# Values estimated by a neural network for materials that may not exist (not simulated directly)

| Compound | Theory | Remark | Young's modulus [GPa] |
|---|---|---|---|
| amorphous silicon-antimony (68 at.% Si and 32 at.% Sb) | ML-r²SCAN+rVV10 | a learned potential made the glass | 69 |
| amorphous C:H (30 at.% H, 1.802 g/cm3) | ML-r²SCAN+rVV10 | a learned potential made the glass | 127 |
| amorphous Ge69Ga19W12 oxide | ML-r²SCAN+rVV10 | a learned potential made the glass | 44.7 |
| amorphous W/Ga-doped In2O3 (14 cation % W and 5 cation % Ga) | ML-r²SCAN+rVV10 | a learned potential made the glass | 97 |
| amorphous gallium-germanium-tellurium-selenium (13 at.% Ga, 11 at.% Ge, 59 at.% Te and 17 at.% Se) | ML-r²SCAN+rVV10 | a learned potential made the glass | 21.4 |
| amorphous Si59B20Ni21 | ML-DFT (r2SCAN) | a learned potential made the glass; the modulus is about 15% above a fully relaxed glass's | 113 |
| amorphous Sb41W33In26 oxide | ML-r²SCAN+rVV10 | a learned potential made the glass | 64 |
| amorphous Ni81Ta17Cu2 | ML-DFT (r2SCAN) | a learned potential made the glass; the modulus is about 15% above a fully relaxed glass's | 139 |
| amorphous Si28.2Ca14.5O29.8N27.5 | ML-r²SCAN+rVV10 | a learned potential made the glass | 116 |
| amorphous Zr39Si39Al16B6 oxynitride with 44% N | ML-r²SCAN+rVV10 | a learned potential made the glass | 142 |
| amorphous In-La-Ba-Sn-O (cation ratio In:La:Ba:Sn = 29:28:23:20) | ML-r²SCAN+rVV10 | a learned potential made the glass | 73 |
| amorphous cobalt-zirconium-molybdenum-boron (59 at.% Co, 25 at.% Zr, 11 at.% Mo and 5 at.% B) | ML-DFT (r2SCAN) | a learned potential made the glass; the modulus is about 15% above a fully relaxed glass's | 125 |